# ML estimates for real and hypothetical materials (not calculations)

ML-r2SCAN+U predicts that Y3CuO6 [Cmmm] (remark: without LO-TO splitting) has a maximum zone-center phonon frequency (no LO-TO splitting) of 641 cm-1. ML-r2SCAN+U predicts that NiGeF6 [R-3] (remark: without LO-TO splitting) has a maximum zone-center phonon frequency (no LO-TO splitting) of 657 cm-1. ML-PBEsol+U predicts that Ho5Re2O12 [C2/m] (remark: without LO-TO splitting) has a maximum zone-center phonon frequency (no LO-TO splitting) of 794 cm-1. ML-r2SCAN predicts that Dy3CoAlSe7 [P63] (remark: without LO-TO splitting) has a maximum zone-center phonon frequency (no LO-TO splitting) of 382 cm-1. ML-r2SCAN predicts that Li3BiSn2O8 [P4_32_12] (remark: without LO-TO splitting) has a maximum zone-center phonon frequency (no LO-TO splitting) of 699 cm-1. ML-r2SCAN+U gives Hf2TiO6 [C2/m] (remark: without LO-TO splitting) a maximum zone-center phonon frequency (no LO-TO splitting) of 799 cm-1. ML-r2SCANh predicts that Ni2HfO5 [R-3m] (remark: without LO-TO splitting) has a maximum zone-center phonon frequency (no LO-TO splitting) of 772 cm-1. ML-r2SCAN predicts that NaSr6Ag3S8 [Ibam] (remark: without LO-TO splitting) has a maximum zone-center phonon frequency (no LO-TO splitting) of 284 cm-1. ML-r2SCAN gives ordered Mg0.75Hg0.25SO4 [P6_3/mmc] (remark: without LO-TO splitting) a maximum zone-center phonon frequency (no LO-TO splitting) of 1289 cm-1. ML-r2SCAN predicts that Nd2TeF4 [R-3m] (remark: without LO-TO splitting) has a maximum zone-center phonon frequency (no LO-TO splitting) of 361 cm-1. ML-r2SCAN0 gives Tl2Si3O9 [P63/m] (remark: without LO-TO splitting) a maximum zone-center phonon frequency (no LO-TO splitting) of 1152 cm-1. ML-r2SCAN gives NaCuNb2S4 [P3m1] (remark: without LO-TO splitting) a maximum zone-center phonon frequency (no LO-TO splitting) of 428 cm-1. ML-r2SCAN gives CsSi5Ge4As7P2 [P-1] (remark: without LO-TO splitting) a maximum zone-center phonon frequency (no LO-TO splitting) of 481 cm-1. ML-r2SCAN+U+rVV10 predicts that La4Y7Bi4Te9 [P4mm] (remark: without LO-TO splitting) has a maximum zone-center phonon frequency (no LO-TO splitting) of 174 cm-1. ML-r2SCAN+U predicts that SbCrO4 [P2_1/c] (remark: without LO-TO splitting) has a maximum zone-center phonon frequency (no LO-TO splitting) of 794 cm-1. ML-r2SCAN+U gives K2Al2O(OH)6 [Aea2] (remark: without LO-TO splitting) a maximum zone-center phonon frequency (no LO-TO splitting) of 3739 cm-1. ML-r2SCAN gives Li2La5Ag3O10 [R-3m] (remark: without LO-TO splitting) a maximum zone-center phonon frequency (no LO-TO splitting) of 642 cm-1. ML-HSE06 predicts that Rb2Al3Ga3O10 [R3] (remark: without LO-TO splitting) has a maximum zone-center phonon frequency (no LO-TO splitting) of 957 cm-1. ML-r2SCAN predicts that Ca(BF4)2 [C2/m] (remark: without LO-TO splitting) has a maximum zone-center phonon frequency (no LO-TO splitting) of 1158 cm-1. ML-r2SCAN gives Ag6GaSb [P4/mmm] (remark: without LO-TO splitting) a maximum zone-center phonon frequency (no LO-TO splitting) of 166 cm-1. ML-r2SCAN predicts that BeSnNP [I212121] (remark: without LO-TO splitting) has a maximum zone-center phonon frequency (no LO-TO splitting) of 708 cm-1. ML-r2SCAN predicts that CdCu3Ga2Ta2O12 [Pn-3] (remark: without LO-TO splitting) has a maximum zone-center phonon frequency (no LO-TO splitting) of 794 cm-1. ML-r2SCAN predicts that CTi3N4 [Pm-3m] (remark: without LO-TO splitting) has a maximum zone-center phonon frequency (no LO-TO splitting) of 921 cm-1. ML-r2SCAN+U predicts that CaMnSnO4 [Imma] (remark: without LO-TO splitting) has a maximum zone-center phonon frequency (no LO-TO splitting) of 623 cm-1.